Machine-learning estimates, not calculations

crystal; space group; case; theory; result
alpha-quartz SiO2; P3221; nearest-neighbour pair of one Hf atom in place of a host Si atom and Se on the O sublattice; surrogate HSE06; binding energy when E_F lies at mid-gap 0.08 eV
cubic Y2O3; Ia-3; B_Y substitutional defect directly beside one Al atom in place of a host Y atom; ML-predicted HSE06; complex binding energy, Al_Y(0) + B_Y(-2) → Al_Y–B_Y(-2) 0.64 eV
rutile TiO2; -; Al_Ti-S_O complex; surrogate HSE06; complex binding energy, Al_Ti(-1) + S_O(+8) → Al_Ti–S_O(+7) 1.12 eV
cubic BN; -; interstitial Cr next to interstitial Na; ML-HSE06; neutral-state association energy 2.15 eV
bulk 2H-MoS2; -; Sn occupying one Mo site directly beside the La_Mo substitutional defect; ML-estimated HSE06; neutral complex dissociation energy 0.73 eV
4H-SiC; -; complex of a magnesium atom occupying a carbon site and a Cl_i interstitial; ML-HSE06; pair binding energy at total charge +1 1.71 eV
HfO2; Pca21; beryllium atom occupying a hafnium site next to a La_Hf substitution; surrogate HSE06; complex binding energy for total charge -1 1.48 eV
zinc-blende GaAs; F-43m; Ge on Ga's site next to Se on As's site; ML-predicted HSE06; binding energy (positive if they attract) (between neutral defects) 0.07 eV
zinc-blende GaP; -; V_Ga defect immediately neighbouring an extra Cu atom between lattice sites; ML-predicted HSE06; pair binding energy at total charge -2 2.41 eV
rhombohedral LaAlO3; R-3c; 1NN complex of a single C atom replacing Al with Sc at a site normally held by Al; ML-HSE06; defect-pair binding energy for C_Al(+1) + Sc_Al(0) → C_Al–Sc_Al(+1) 0.23 eV
tetragonal SrTiO3; I4/mcm; nearest-neighbour configuration of Zn occupying one Ti site and a single Zn atom replacing Sr; ML-predicted HSE06; neutral binding energy 0.32 eV
germanium; -; Sb on Ge's site next to interstitial Li; ML-predicted HSE06; binding energy (positive if they attract) (Sb_Ge(+1) + Li_i(+1) + 2 e⁻ → Sb_Ge–Li_i(0)) -0.08 eV
hexagonal La2O3; -; complex of substitutional Cu on the La sublattice and a Sn atom occupying a La site; ML-estimated HSE06; pair binding energy at total charge -1 0.58 eV
InGaZnO4; P2/m; Be_i defect as a nearest neighbour of a single Si atom replacing Zn, an ordered alloy; ML-HSE06; stabilization energy of the pair in Si_Zn(+2) + Be_i(+2) + 2 e⁻ → Si_Zn–Be_i(+2) -0.75 eV
Si2N2O; Cmc21; O on N's site next to interstitial vanadium (V, which isn't a vacancy); surrogate HSE06; association energy (positive = bound) for O_{N}¹⁺ + vanadium_{i}⁰ → (O_{N}-vanadium_{i})¹⁺ 1.54 eV
zinc-blende AlAs; F-43m; Ga on Al's site next to I on As's site; ML-predicted HSE06; binding energy evaluated at the conduction band's bottom 0.28 eV
β-Ga2O3; -; Al_Ga substitution paired with substitutional Fe on the Ga sublattice; ML-predicted HSE06; binding energy with pair and constituents neutral 0 eV
β-Si3N4; -; S replacing a N atom next to an extra, interstitial O atom; ML-estimated HSE06; binding energy of the complex formed via S_N(+1) + O_i(0) → S_N–O_i(+1) 0.83 eV
α-GaN; -; nearest-neighbour pair of a single Re atom replacing Ga and the N_i defect; ML-estimated HSE06; binding energy for E_F pinned at mid-gap 1.41 eV
theta-Al2O3; -; As on Al's site next to B on Al's site; surrogate HSE06; binding energy of the pair in charge state 0 0.36 eV
diamond cubic Si; Fd-3m; interstitial Li and Si at an interstitial site on neighbouring sites; ML-predicted HSE06; charge-conserving binding energy for Li_i(+1) + Si_i(0) → Li_i–Si_i(+1) 0.66 eV
litharge-type SnO; -; nearest-neighbour pair of one W atom in place of a host Sn atom and one La atom in place of a host Sn atom; ML-HSE06; binding energy of the +1 complex 0.68 eV
diamond; -; O on the C sublattice immediately neighbouring interstitial Cr; ML-HSE06; defect-pair binding energy for O_C(0) + Cr_i(+1) → O_C–Cr_i(+1) 3.92 eV
fluorite CeO2; -; nearest-neighbor pair of a V_Ce vacancy and I substituting for O; ML-estimated HSE06; neutral binding energy 5.65 eV
zinc-blende CdTe; -; Sn_Cd-Mn_i pair; estimated HSE06; complex binding energy with E_F at the conduction band's bottom 0.42 eV
wurtzite BeO; -; Fe on Be's site next to a vacancy of O; ML-predicted HSE06; neutral-state association energy 2.06 eV
monoclinic ZrO2; -; complex of Ge substituting for Zr and W replacing a Zr atom; ML-estimated HSE06; complex binding energy, Ge_Zr(-2) + W_Zr(+1) → Ge_Zr–W_Zr(-1) 0.57 eV
cubic In2O3; -; complex of N substituting for O and substitutional S on the O site at nearest-neighbour separation; ML-predicted HSE06; pair binding energy (N_O(-1) + S_O(0) → N_O–S_O(-1)) 0.15 eV
rock-salt MgO; -; Nb_Mg-Sc_Mg pair; surrogate HSE06; binding energy evaluated at mid-gap -0.73 eV
zinc-blende InP; F-43m; nearest-neighbour configuration of the Hf_In substitutional defect and As on the In sublattice; estimated HSE06; energy gain upon As_In(+1) + Hf_In(+1) → As_In–Hf_In(+2) -0.18 eV
cubic BAs; F-43m; Be_i defect as a nearest neighbour of one Co atom in an interstitial position; ML-HSE06; pair binding energy for a Fermi level at mid-gap 0.4 eV
Cu2O; Pn-3m; Hf on Cu's site next to interstitial N; estimated HSE06; binding energy (positive if they attract) (Hf_Cu(+1) + N_i(0) → Hf_Cu–N_i(+1)) 0.71 eV